Output of a DFT surrogate for possibly hypothetical materials

Calculations on PtZn on Ge(110) with ML-r2SCAN with HSE06 band edges (remark: this method failed a lab check) yield a Schottky barrier Φn of 0.6 eV.